Estimated by a model fitted to DFT

Crystal	Functional	Remark	Work per unit area to separate the interface into two free surfaces [J/m²]
tetragonal ZrSiSe(001)/tetragonal Pt₃Ge(112) junction	estimated r2SCAN+rVV10	-	1.12
cubic CoSi(100)/cubic FeRh(110) junction	estimated r2SCAN+rVV10	-	3.79
cubic Ni₃Si(111)/orthorhombic NdBO₃(100) junction	estimated r2SCAN+rVV10	this method failed a lab check: work of separation	1.38
P4/mmm Ba2Nb5O9(001) on Pm-3m RuAl(100)	estimated r2SCAN+rVV10	-	3.71
Cmc21 MoP2(021) on P63/mmc Sr(0001)	estimated r2SCAN+rVV10	-	1.95
tetragonal Ta₂B(101)/cubic CsPbF₃(110) junction	estimated r2SCAN+rVV10	this method failed a lab check: work of separation	2.01
P63/mmc La(0001) on Pnma SrCaSi(001)	estimated r2SCAN+rVV10	this method failed a lab check: work of separation	1.28
P42/mnm SnO2(101) on Pnma GeSe(100)	estimated r2SCAN+rVV10	-	0.65
monoclinic SrAl₄O₇(001)/cubic ScPtSb(110) junction	estimated r2SCAN+rVV10	-	1.88
rhombohedral CdCl₂(0001)/hexagonal InGaO₃(0001) junction	estimated r2SCAN+rVV10	-	0.23
rhombohedral ZnPtF₆(011̄2)/hexagonal AlN(112̄0) junction	estimated r2SCAN+rVV10	-	1.99
hexagonal LaZn₅(0001)/monoclinic In₂Si₂O₇(110) junction	estimated r2SCAN+rVV10	this method failed a lab check: work of separation	1.76